Approximate values: calculated results with some random noise added.

For In in a void of the film (site 1, with 7 Ge as neighbours) at a contact of amorphous Ti0.50Ge0.50 on Ge, sample 4, the approximate r2SCAN (VASP, relaxed) E_seg (bulk → site) is -0.01 eV.
Q: What is the approximate HSE06 acceptor level (0/-) below Ec for N at the O position complexed with C at the O position in alpha-Al2O3 (R-3c, no. 167)? A: 3.60 eV.
The approximate r2SCAN result for the conduction band offset ΔEc (positive if lower in InP) of the interface of In0.5Al0.5As on InP(001) is about 0.23 eV.
The approximate HSE06 result for the (1 1 1) in-plane migration barrier of Au migration by the interstitial mechanism in CaF2 (Fm-3m, fluorite-type, charge -1) (remark: In r2SCAN a form with the displaced host atom further from the guest, or the host further rearranged, lies up to 0.6 eV below the lowest compact form; The lowest form's or the saddle's largest moves, in the smaller cell and then in HSE06, add up to over 0.8 Å, so HSE06's value is less sure) is 0.73 eV.
Approximate r2SCAN | P on a lattice site complexed with Bi on a lattice site in alpha-Ge | lowest energy found relative to the nearest-neighbour configuration for defects 5.68 Å apart in charge state +2 | about -0.18 eV
In approximate r2SCAN+rVV10, the W_sep associated with Fm-3m NiSi2(110) on Ia-3 Lu2O3(110) (remark: this method failed a lab check: work of separation) is 1.40 J/m^2.
Note that the approximate HSE06 ΔE_seg (In0.5Al0.5P bulk → interface) for substitutional S on the P site at the In0.5Al0.5P/In0.5Ga0.5P(001) interface (1.55×10¹⁴ cm⁻²) is about 0.01 eV.
Going by approximate r2SCAN+rVV10, the ideal work of separation (unrelaxed) for monolayer PtS2 on IrO2(110) should be 0.4 J/m^2.
According to approximate r2SCAN, the migration barrier height along [0 0 1] for Cr migration by the interstitial mechanism in Al2O3 (R-3c, corundum, charge +3, unpaired electrons: 3) (remark: 1 of the search's elastic bands or relaxations gave no result, which could hide a lower path) equals about 2.95 eV.
For a solid solution of oxygen in palladium at a temperature of 750 K, approximate r2SCAN gives the GB segregation free energy as -0.44 eV.
The entry for a N vacancy defect complexed with Zr at the Al position in w-AlN records the approximate PBE0 double donor level (2+/+) above Ev as about 3.17 eV.
